These calculated values have been blurred a little, so none is exact

With approximate HSE06, we obtain for the Mo_In–Al_In pair in c-In2O3 a binding energy (positive if they attract) (Fermi level at the conduction band's bottom) of -0.14 eV.
With approximate HSE06, we obtain for the S_O–Al_Hf pair in monoclinic HfO2 [P2_1/c] (remark: Al_Hf–S_O(+7) has rearranged away from the named sites; the host may rearrange around Al_Hf–S_O(+7); Al_Hf–S_O(+7) may not be converged; the host may rearrange around Al_Hf(+1); S_O(+8) may not be converged; a level of Al_Hf–S_O may be missing) a binding energy (positive if they attract) (Fermi level at the host's own trapped hole's level) of 3.25 eV.